Within ML-r2SCAN+rVV10 with HSE06 band edges, Sb on S's site in Ag3NbS4 in P-43m (remark: further charges may be stable) is found to have a transition level above valence band (0/-1) of 1.2 eV.

Within ML-r2SCAN+rVV10, Ta2O5(110) covered by Pd(111) (remark: this method failed a lab check) is found to have a work of separation of 1.2 J/m².

Lithium replacing beryllium (Li_Be) in Be2Sn2As3P in C2 (in the growth that favours it most) was studied in ML-r2SCAN with HSE06 band edges (remark: further charges may be stable), where its formation energy with Fermi level in mid gap equals 0.6 eV.

Within ML-r²SCAN, the Al_Ba + Ba_Al antisite pair in Ba7Al10 in R-3m (charge: 0) is found to have an energy to exchange two nearby atoms of 1.9 eV.

TaRuO4 in I4/mmm was studied in ML-r2SCAN+rVV10, where its formation energy equals -2.2 eV per atom.

Within ML-r2SCAN+rVV10, the (011) surface of Ba2InSbS5 in Pnma (from the bulk band edges) is found to have an ionization energy of 4.8 eV.

amorphous As21S65Te14 was studied in ML-r2SCAN+rVV10 (remark: a learned potential made the glass), where its Young's modulus equals 14 GPa.

a (201)-oriented NbGeAs surface in P4/nmm was studied in ML-r²SCAN, where its surface energy equals 1.4 J/m².

Within ML-r2SCAN0, Ba2LaF7 in C2/c is found to have an electronic permittivity of 2.3.

RbTi3N4 in Cm was studied in ML-PBEsol, where its bulk modulus equals 146 GPa.

Within ML-r2SCAN+rVV10, the (110) surface of Rb2TeS2 in Cmc21 is found to have an ionization energy of 3.9 eV.

Within ML-r²SCAN, W3C2 in Cmme is found to have a shear modulus of 185 GPa.